{"formula": "HgxMg1−xS (x = 0.125)/Si0.21875Ge0.65625Sn0.125 interface, pseudomorphic on GaAs(001)", "xc": "ML-HSE06 + SOC", "remark": "this method failed a lab check", "electron barrier from Hg0.125Mg0.875S into Si0.21875Ge0.65625Sn0.125 [eV]": -0.04}
{"formula": "InAs1−xPx (x = 0.625)/In0.25Ga0.75As0.1875Sb0.8125 interface, pseudomorphic on Al0.1875Ga0.8125Sb(001)", "xc": "ML-HSE06 + SOC", "remark": "this method failed a lab check", "electron barrier from InAs0.375P0.625 into In0.25Ga0.75As0.1875Sb0.8125 [eV]": 0.30}
{"formula": "In0.625Ga0.375As0.8125P0.1875/In0.625Ga0.375As0.5625Sb0.4375 interface, pseudomorphic on InP(001)", "xc": "ML-HSE06 + SOC", "remark": "this method failed a lab check", "electron barrier from In0.625Ga0.375As0.8125P0.1875 into In0.625Ga0.375As0.5625Sb0.4375 [eV]": 0.16}
{"formula": "In0.5625Al0.4375As0.9375Sb0.0625/In0.875Ga0.125As0.6875P0.3125 interface, pseudomorphic on InP(110)", "xc": "ML-HSE06 + SOC", "remark": "this method failed a lab check", "electron barrier from In0.5625Al0.4375As0.9375Sb0.0625 into In0.875Ga0.125As0.6875P0.3125 [eV]": -0.40}
{"formula": "Ge/InxGa1−xP (x = 0.6875) interface, pseudomorphic on InP(110)", "xc": "ML-HSE06 + SOC", "remark": "this method failed a lab check", "electron barrier from Ge into In0.6875Ga0.3125P [eV]": 0.32}
{"formula": "InxGa1−xAs (x = 0.9375)/CdxMg1−xSe (x = 0.4375) interface, pseudomorphic on InP(001)", "xc": "ML-HSE06 + SOC", "remark": "this method failed a lab check", "electron barrier from In0.9375Ga0.0625As into Cd0.4375Mg0.5625Se [eV]": 0.72}
{"formula": "ZnxMg1−xSe (x = 0.875)/InxAl1−xP (x = 0.3125) interface, pseudomorphic on GaAs(110)", "xc": "ML-HSE06 + SOC", "remark": "this method failed a lab check", "electron barrier from Zn0.875Mg0.125Se into In0.3125Al0.6875P [eV]": 0.03}
{"formula": "AlAs1−xSbx (x = 0.5625)/InxAl1−xAs (x = 0.4375) interface, pseudomorphic on InP(001)", "xc": "ML-HSE06 + SOC", "remark": "this method failed a lab check", "electron barrier from AlAs0.4375Sb0.5625 into In0.4375Al0.5625As [eV]": -0.32}
{"formula": "Al0.125Ga0.875As0.4375Sb0.5625/Al0.625Ga0.375As0.75Sb0.25 interface, pseudomorphic on InP(001)", "xc": "ML-HSE06 + SOC", "remark": "this method failed a lab check", "electron barrier from Al0.125Ga0.875As0.4375Sb0.5625 into Al0.625Ga0.375As0.75Sb0.25 [eV]": 0.23}
{"formula": "GaSb/AlAs1−xSbx (x = 0.75) interface, pseudomorphic on InAs(001)", "xc": "ML-HSE06 + SOC", "remark": "this method failed a lab check", "electron barrier from GaSb into AlAs0.25Sb0.75 [eV]": 0.25}
{"formula": "InAs1−xSbx (x = 0.0625)/In0.375Al0.625As0.375Sb0.625 interface, pseudomorphic on GaP(001)", "xc": "ML-HSE06 + SOC", "remark": "this method failed a lab check", "electron barrier from InAs0.9375Sb0.0625 into In0.375Al0.625As0.375Sb0.625 [eV]": 0.50}
{"formula": "In0.1875Al0.8125As0.75P0.25/AlAs on InP(001)", "xc": "ML-HSE06 + SOC", "remark": "this method failed a lab check", "electron barrier from In0.1875Al0.8125As0.75P0.25 into AlAs [eV]": -0.02}
{"formula": "AlAs/AlxGa1−xAs (x = 0.75) interface, pseudomorphic on GaAs0.8125Sb0.1875(001)", "xc": "ML-HSE06 + SOC", "remark": "this method failed a lab check", "electron barrier from AlAs into Al0.75Ga0.25As [eV]": 0.12}
{"formula": "InxAl1−xAs (x = 0.125)/HgxCd1−xS (x = 0.0625) interface, pseudomorphic on InP(110)", "xc": "ML-HSE06 + SOC", "remark": "this method failed a lab check", "electron barrier from In0.125Al0.875As into Hg0.0625Cd0.9375S [eV]": -0.94}
{"formula": "Si1−xGex (x = 0.78125)/Si0.5Ge0.375Sn0.125 interface, pseudomorphic on Si0.75Ge0.25(001)", "xc": "ML-HSE06 + SOC", "remark": "this method failed a lab check", "electron barrier from Si0.21875Ge0.78125 into Si0.5Ge0.375Sn0.125 [eV]": -0.18}
{"formula": "MgSe/GaAs1−xSbx (x = 0.5) interface, pseudomorphic on GaAs(001)", "xc": "ML-HSE06 + SOC", "remark": "this method failed a lab check", "electron barrier from MgSe into GaAs0.5Sb0.5 [eV]": -0.20}
{"formula": "In0.9375Ga0.0625As0.5625Sb0.4375/MgS interface, pseudomorphic on Ge(110)", "xc": "ML-HSE06 + SOC", "remark": "this method failed a lab check", "electron barrier from In0.9375Ga0.0625As0.5625Sb0.4375 into MgS [eV]": 1.11}
{"formula": "In0.5625Ga0.4375P0.9375Sb0.0625/GaAs0.125P0.875 on GaAs(001)", "xc": "ML-HSE06 + SOC", "remark": "this method failed a lab check", "electron barrier from In0.5625Ga0.4375P0.9375Sb0.0625 into GaAs0.125P0.875 [eV]": 0.03}
{"formula": "In0.75Al0.25P/GaAs0.5P0.25Sb0.25 on GaAs(001)", "xc": "ML-HSE06 + SOC", "remark": "this method failed a lab check", "electron barrier from In0.75Al0.25P into GaAs0.5P0.25Sb0.25 [eV]": -0.03}
{"formula": "GaAs/ZnSe0.8125Te0.1875 on In0.5Al0.5As(001)", "xc": "ML-HSE06 + SOC", "remark": "this method failed a lab check", "electron barrier from GaAs into ZnSe0.8125Te0.1875 [eV]": 0.39}
{"formula": "GaAs1−xSbx (x = 0.875)/In0.0625Ga0.9375As0.3125Sb0.6875 interface, pseudomorphic on GaAs(001)", "xc": "ML-HSE06 + SOC", "remark": "this method failed a lab check", "electron barrier from GaAs0.125Sb0.875 into In0.0625Ga0.9375As0.3125Sb0.6875 [eV]": -0.04}
{"formula": "Al0.9375Ga0.0625N/Mg0.25Zn0.75O on GaN(0001)", "xc": "ML-HSE06 + SOC", "remark": "this method failed a lab check", "electron barrier from Al0.9375Ga0.0625N into Mg0.25Zn0.75O [eV]": -1.27}
{"formula": "CdxMg1−xTe (x = 0.3125)/Hg0.375Mg0.625S0.4375Te0.5625 interface, pseudomorphic on MgSe0.5625Te0.4375(001)", "xc": "ML-HSE06 + SOC", "remark": "this method failed a lab check", "electron barrier from Cd0.3125Mg0.6875Te into Hg0.375Mg0.625S0.4375Te0.5625 [eV]": -0.99}
{"formula": "Si1−xGex (x = 0.96875)/In0.1875Al0.25Ga0.5625As0.875Sb0.125 interface, pseudomorphic on Ge(110)", "xc": "ML-HSE06 + SOC", "remark": "this method failed a lab check", "electron barrier from Si0.03125Ge0.96875 into In0.1875Al0.25Ga0.5625As0.875Sb0.125 [eV]": 0.09}
{"formula": "GaAs1−xSbx (x = 0.5)/GaP interface, pseudomorphic on GaAs(001)", "xc": "ML-HSE06 + SOC", "remark": "this method failed a lab check", "electron barrier from GaAs0.5Sb0.5 into GaP [eV]": -0.15}
{"formula": "AlxGa1−xAs (x = 0.6875)/GaAs1−xPx (x = 0.8125) interface, pseudomorphic on GaAs(001)", "xc": "ML-HSE06 + SOC", "remark": "this method failed a lab check", "electron barrier from Al0.6875Ga0.3125As into GaAs0.1875P0.8125 [eV]": -0.15}
{"formula": "Zn0.5Cd0.5Se/In0.75Al0.25P on GaAs(001)", "xc": "ML-HSE06 + SOC", "remark": "this method failed a lab check", "electron barrier from Zn0.5Cd0.5Se into In0.75Al0.25P [eV]": 0.53}
{"formula": "In0.25Ga0.75As0.375P0.625/AlP interface, pseudomorphic on GaAs(110)", "xc": "ML-HSE06 + SOC", "remark": "this method failed a lab check", "electron barrier from In0.25Ga0.75As0.375P0.625 into AlP [eV]": -0.27}
{"formula": "GaAs0.25Sb0.75/In0.0625Al0.9375P on InP(001)", "xc": "ML-HSE06 + SOC", "remark": "this method failed a lab check", "electron barrier from GaAs0.25Sb0.75 into In0.0625Al0.9375P [eV]": -0.36}
{"formula": "InAs/Hg0.625Mg0.375S0.75Te0.25 on InP(001)", "xc": "ML-HSE06 + SOC", "remark": "this method failed a lab check", "electron barrier from InAs into Hg0.625Mg0.375S0.75Te0.25 [eV]": 0.03}
{"formula": "In0.9375Ga0.0625As/AlAs0.6875Sb0.3125 on AlP0.4375Sb0.5625(001)", "xc": "ML-HSE06 + SOC", "remark": "this method failed a lab check", "electron barrier from In0.9375Ga0.0625As into AlAs0.6875Sb0.3125 [eV]": 0.94}
{"formula": "In0.0625Al0.125Ga0.8125As0.3125Sb0.6875/InxGa1−xAs (x = 0.75) interface, pseudomorphic on Zn0.5Cd0.5Se(001)", "xc": "ML-HSE06 + SOC", "remark": "this method failed a lab check", "electron barrier from In0.0625Al0.125Ga0.8125As0.3125Sb0.6875 into In0.75Ga0.25As [eV]": -0.80}